Estimates only: a machine-learned model predicted what each named method would give, and no value below is a calculation or measurement. Some random noise has been added.

The ML-predicted r2SCAN value of the work of separation (relaxed separated slabs minus the joined interface, per unit area, with the impurity on its preferred side) for an overlayer of W(110) on anti-CdI2-type Ta2C(01-11) with H at 1/3 monolayer coverage at the buried interface (remark: not checked against measurements) is 3.13 J/m².
What does ML-predicted r2SCAN give for the segregation energy (minimum dopant energy over interface sites minus its energy within the semiconductor) of the Ti3Au/Si(001) heterointerface hosting substitutional Be (remark: an idealized interface)? about -2.3 eV.
Method: ML-predicted HSE06; property: interstitial detachment energy (cost of moving the added interstitial far from the cluster, all species neutral); structure: a single P3V defect in germanium with the Nb interstitial attached; value: 2.7 eV.
Here the defect binding energy (pair and separate parts all uncharged, positive means bound) for an interstitial C atom directly beside one S atom in an interstitial position in bulk 2H-MoS2 is given by ML-predicted HSE06 as about 0.6 eV.
For the interstitial-to-cluster binding energy for the complex formed when one Fe atom in an interstitial position joins the vacancy-centred P3V cluster in Si (Fd-3m) (remark: all defects neutral), the ML-predicted HSE06 value is 3.3 eV.
In ML-predicted HSE06, the pairwise binding energy associated with a defect pair in zinc-blende GaAs with the Pt_i defect next to Cd at a site normally held by Ga (remark: all defects neutral) is 1.26 eV.
The ML-predicted r2SCAN value of the segregation energy (minimum dopant energy over interface sites minus its energy within the semiconductor) for one Te atom in place of a host Si atom at the interface between SrSi and SiGe(110) (remark: an idealized interface) is about -2.6 eV.
